A machine-learned model estimated all of the following values to approximate the stated functional; they are not calculations or measurements. Some random noise has been added.

Next is a complex of one vacancy and one In on adjoining lattice sites in Si with a single C interstitial attached, where ML-predicted HSE06 puts the attachment energy (one extra neutral interstitial joining a neutral cluster, positive if bound) at 5.41 eV.
Note on the vacancy-dopant cluster Sn3V in silicon with the O interstitial attached: interstitial binding energy (relative to the existing neutral cluster and a distant neutral interstitial, positive if bound) with ML-predicted HSE06 is about 1.45 eV.
The ML-predicted HSE06 result for the pairwise binding energy of polar orthorhombic HfO2 with Mg substituting for Hf sitting right next to the Ti interstitial (remark: all defects neutral) is about 6.8 eV.
For an interface between amorphous Ga2O3 and Ge(001) containing an interstitial H atom (remark: an idealized interface; a learned potential made the glass), the best-site segregation energy (interface minus semiconductor interior) expected from ML-predicted r2SCAN is -2.7 eV.
In the ML-predicted HSE06 description of the Mo vacancy in the first coordination shell of an empty Se lattice site in monolayer MoSe2, the neutral binding energy (referenced to the two isolated neutral defects, positive if pairing is favoured) is 2.5 eV.
For the B_Si substitutional defect at the PdGa/Si(110) interface (remark: an idealized interface), the ML-predicted r2SCAN segregation energy per dopant atom is -1.0 eV.
Evaluating the interfacial work of separation for an overlayer of Cu(111) on YB6(111) (calcium hexaboride structure) with 6.9e14 N atoms per square centimetre at the buried interface (remark: not checked against measurements) with ML-predicted r2SCAN gives 1.13 J/m².
With the ML-predicted HSE06 functional, the pair dissociation energy (energy needed to split the neutral pair into isolated neutral defects) for the nearest-neighbour pair of a single Na interstitial and substitutional Cd on the In site in bixbyite In2O3 works out to 3.0 eV.
Here the binding energy for one Te atom in place of a host O atom in the first coordination shell of an interstitial C atom in Ga2O3 (remark: all defects neutral) is given by ML-predicted HSE06 as -0.7 eV.
Applied to substitutional Ru on the Si site paired with substitutional Sn on the Si site at nearest-neighbour distance in silicon, ML-predicted HSE06 gives the pair binding energy (energy of the isolated neutral defects minus that of the neutral pair) as -0.20 eV.
The ML-predicted HSE06 data give the neutral-state binding energy for the nearest-neighbour pair of a single Br atom replacing O and one B atom in an interstitial position in monoclinic HfO2 as -0.9 eV.
Result for the Te-on-Si substitution at the boundary between Si(001) and a film of amorphous Ga2O3 (remark: an idealized interface; a learned potential made the glass), ML-predicted r2SCAN level, energy of segregation (dopant at the optimal interface site minus dopant in the semiconductor): about -1.26 eV.
The ML-predicted r2SCAN prediction for the segregation energy per dopant atom of Mg occupying one Si site at the plane of contact between amorphous Al2O3 and Si(001) (remark: an idealized interface; a learned potential made the glass) is -2.9 eV.
